# Neural-network predictions (not simulated directly)

| compound | symmetry | method | remark | result |
|---|---|---|---|---|
| Ni6Si5 | P-6m2 | ML-r2SCAN | - | formation energy -0.44 eV atom⁻¹ |
| amorphous As39Si14Ge2Te25Se20 | - | ML-r2SCAN+D3 | a learned potential made the glass | predicted E_g excluding tail states 1.39 eV |
| (111) cubic Ba₆CoSe₂ surface | Fm3̄m | ML-r2SCAN+rVV10 | - | work function φ 2.54 eV |
| orthorhombic Sc₂Ir₃Si₂ | Pbam | ML-r2SCAN | - | predicted band-gap energy 0.00 eV |